ML estimates for known or invented materials

| Compound | Functional | Remark | Density [g/cm³] |
|---|---|---|---|
| amorphous Al-Si-Sc-O-N (cation ratio Al:Si:Sc = 63:31:6, N/(N+O) = 0.14) | ML-r²SCAN+rVV10 | a learned potential made the glass | 2.98 |
| amorphous Sb31S12Se54Te3 | ML-r²SCAN+rVV10 | a learned potential made the glass | 4.93 |
| amorphous Mg–Ge–Te (16 at.% Mg, 66 at.% Ge and 18 at.% Te) | ML-r²SCAN+rVV10 | a learned potential made the glass | 4.94 |
| amorphous Nb59B15W19Ta7 | ML-r2SCAN | a learned potential made the glass | 10.56 |
| amorphous Ta$_{0.71}$Hf$_{0.29}$O$_x$ | ML-r²SCAN+rVV10 | a learned potential made the glass | 8.06 |
| amorphous Nb41Hf35Ta15Ti9 oxide | ML-r²SCAN+rVV10 | a learned potential made the glass | 6.36 |
| amorphous Ni82Si9W9 | ML-r2SCAN | a learned potential made the glass | 10.04 |
| amorphous N89La6Zr5 oxynitride with 35% N | ML-r²SCAN+rVV10 | a learned potential made the glass | 3.49 |
| amorphous Zr–Ta–B–P (82 at.% Zr, 11 at.% Ta, 5 at.% B and 2 at.% P) | ML-r2SCAN | a learned potential made the glass | 7.35 |
| amorphous Ti–Fe–Ta–Si (58 at.% Ti, 11 at.% Fe, 7 at.% Ta and 24 at.% Si) | ML-r2SCAN | a learned potential made the glass | 5.68 |
| amorphous HfMgAlSiO$_x$ (Hf:Mg:Al:Si = 85:8:4:3) | ML-r²SCAN+rVV10 | a learned potential made the glass | 8.79 |
| amorphous Co–La–Zn (85 at.% Co, 8 at.% La and 7 at.% Zn) | ML-r2SCAN | a learned potential made the glass | 8.33 |